Please note that all values here are machine-learned estimates of the indicated method's results, not actual calculations or measurements. Some random noise has been added.

The interfacial segregation energy that ML-predicted r2SCAN meta-GGA assigns to the Sc2Pt/Si(111) heterointerface hosting one Te atom in place of a host Si atom (remark: an idealized interface) is about -1.66 eV.
Modelling Os on SiGe(100) with C occupying one Si site at the interface (remark: an idealized interface) with ML-predicted r2SCAN meta-GGA, one finds that the segregation energy (minimum dopant energy over interface sites minus its energy within the semiconductor) is about -1.6 eV.
With exchange and correlation described by ML-predicted r2SCAN meta-GGA, the segregation energy for a single Be atom replacing Ge located at the Ge(100)/C49-TiSi2 (C49) boundary (remark: an idealized interface) is -0.6 eV.
Note that the ML-predicted r2SCAN meta-GGA best-site segregation energy (interface minus semiconductor interior) for a substitutional S atom at the interface of Si(110) with an overlayer of Nb2Se3 (remark: an idealized interface) is -2.7 eV.
At the ML-predicted r2SCAN meta-GGA level, the segregation energy (final minus initial energy as the dopant leaves the semiconductor interior for the best interface site) for the Ag_i defect located at the Ge(100)/ZrGa2 boundary (remark: an idealized interface) is about -2.1 eV.
In the ML-predicted r2SCAN meta-GGA description of the Ru/Si(110) interface with interstitial Cu (remark: an idealized interface), the segregation energy (minimum dopant energy over interface sites minus its energy within the semiconductor) is about -1.7 eV.
ML-predicted r2SCAN meta-GGA | an extra Li atom between lattice sites at an interface site in the alpha-FeSi2/SiGe(100) stack (remark: an idealized interface) | dopant segregation energy (best interface site relative to the semiconductor interior, negative if the interface is preferred) | -0.80 eV
At the ML-predicted r2SCAN meta-GGA level, the dopant segregation energy (best interface site relative to the semiconductor interior, negative if the interface is preferred) for the Se-on-Si substitution at the interface between Sc5Si3 and SiGe(100) (remark: an idealized interface) is -3.3 eV.
Result for the ZrSi2/SiGe(100) interface with an extra F atom between lattice sites (remark: an idealized interface), ML-predicted r2SCAN meta-GGA level, interface segregation energy (lowest-energy interface site minus semiconductor bulk site): -1.3 eV.
With ML-predicted r2SCAN meta-GGA, the minimum segregation energy (interface minus semiconductor interior, at the most favourable site) for ZrMo2 on Si(110) with Se on a host lattice site at the interface (remark: an idealized interface) is -2.6 eV.
Next is the RhSn2/Si(111) interface with interstitial Cr (remark: an idealized interface), where ML-predicted r2SCAN meta-GGA puts the dopant segregation energy (best interface site relative to the semiconductor interior, negative if the interface is preferred) at -1.5 eV.
Result for an extra Mo atom between lattice sites at the interface between a-Ga0.7La0.3O1.5 and Si(100) (remark: an idealized interface; a learned potential made the glass), ML-predicted r2SCAN meta-GGA level, segregation energy per atom (most stable interface position minus a position inside the semiconductor): 0.02 eV.
Within ML-predicted r2SCAN meta-GGA, the bulk-to-interface transfer energy (dopant energy at the best interface site minus that in the semiconductor) for P on a host lattice site placed at the Sc5Sn3-on-Si(100) interface (remark: an idealized interface) comes to -1.7 eV.
